At the ML-r2SCAN+D3 level, amorphous As39Ga12Si9S40 (remark: a learned potential made the glass) shows an estimated gap without tail states of 1.7 eV.
At the ML-DFT-r2SCAN level, amorphous As84Y11Ta5 oxynitride with 40% N (remark: a learned potential made the glass) shows an estimated gap with tail states of 2.4 eV.
According to ML-DFT-HSE06, a-Ge–As–Te (13 at.% Ge, 24 at.% As and 63 at.% Te) (remark: a learned potential made the glass) has an estimated gap without tail states of 1.3 eV.
According to ML-DFT-r2SCAN, amorphous Mg56Si21Ta12Al11 oxide (remark: a learned potential made the glass) has an estimated gap with tail states of 4.1 eV.
At the ML-DFT-HSE06 level, a-SiLaAlO<sub>x</sub> (Si:La:Al = 51:36:13) (remark: a learned potential made the glass) shows an estimated gap with tail states of 5.7 eV.
At the ML-DFT-HSE06 level, a-Ge–Sb–Te–Se (17 at.% Ge, 19 at.% Sb, 12 at.% Te and 52 at.% Se) (remark: a learned potential made the glass) shows an estimated gap without tail states of 2.0 eV.
According to ML-DFT-HSE06, a-SiYTiMgO<sub>x</sub> (Si:Y:Ti:Mg = 81:10:5:4) (remark: a learned potential made the glass) has an estimated gap with tail states of 5.0 eV.
At the ML-DFT-HSE06 level, a-Sr-Si-Y-O-N (cation ratio Sr:Si:Y = 48:43:9, N/(N+O) = 0.24) (remark: a learned potential made the glass) shows an estimated gap with tail states of 3.8 eV.
According to ML-DFT-HSE06, amorphous Si78Mg9Sc9Mo4 oxynitride with 20% N (remark: a learned potential made the glass) has an estimated gap with tail states of 4.2 eV.
At the ML-DFT-HSE06 level, a-Sb–Te–Se (10 at.% Sb, 53 at.% Te and 37 at.% Se) (remark: a learned potential made the glass) shows an estimated gap without tail states of 1.3 eV.
At the ML-DFT-r2SCAN level, a-SiLaMgO<sub>x</sub> (Si:La:Mg = 70:27:3) (remark: a learned potential made the glass) shows an estimated gap with tail states of 4.5 eV.
According to ML-DFT-HSE06, amorphous Ta70Sr24Si6 oxide (remark: a learned potential made the glass) has an estimated gap with tail states of 4.8 eV.
At the ML-DFT-r2SCAN level, a-GeSrAlTiO<sub>x</sub> (Ge:Sr:Al:Ti = 50:30:12:8) (remark: a learned potential made the glass) shows an estimated gap with tail states of 3.7 eV.
According to ML-DFT-HSE06, amorphous Si85Ta15 oxynitride with 22% N (remark: a learned potential made the glass) has an estimated gap with tail states of 3.6 eV.
According to ML-DFT-r2SCAN, amorphous Si63Al25Ta12 oxynitride with 29% N (remark: a learned potential made the glass) has an estimated gap with tail states of 2.8 eV.
According to ML-r2SCAN+D3, amorphous As16Si6Se55S23 (remark: a learned potential made the glass) has an estimated gap without tail states of 1.8 eV.
At the ML-DFT-HSE06 level, amorphous In60Al35Sc5 oxide (remark: a learned potential made the glass) shows an estimated gap with tail states of 3.8 eV.
According to ML-DFT-HSE06, a-Si-Mg-O-N (cation ratio Si:Mg = 54:46, N/(N+O) = 0.33) (remark: a learned potential made the glass) has an estimated gap with tail states of 4.2 eV.
At the ML-DFT-HSE06 level, a-Ga-Sc-O-N (cation ratio Ga:Sc = 69:31, N/(N+O) = 0.12) (remark: a learned potential made the glass) shows an estimated gap with tail states of 3.8 eV.
At the ML-DFT-r2SCAN level, a-SiAlSrO<sub>x</sub> (Si:Al:Sr = 73:20:7) (remark: a learned potential made the glass) shows an estimated gap with tail states of 4.7 eV.
At the ML-r2SCAN+D3 level, amorphous As28Ge8Ga54Se10 (remark: a learned potential made the glass) shows an estimated gap without tail states of 1.6 eV.
According to ML-DFT-HSE06, a-Ge–Si–As–S (3 at.% Ge, 16 at.% Si, 32 at.% As and 49 at.% S) (remark: a learned potential made the glass) has an estimated gap without tail states of 2.7 eV.
According to ML-r2SCAN+D3, amorphous Te16As10S74 (remark: a learned potential made the glass) has an estimated gap without tail states of 1.7 eV.
According to ML-DFT-HSE06, a-Ge–As–Sb–Te–S (16 at.% Ge, 13 at.% As, 16 at.% Sb, 34 at.% Te and 21 at.% S) (remark: a learned potential made the glass) has an estimated gap without tail states of 1.6 eV.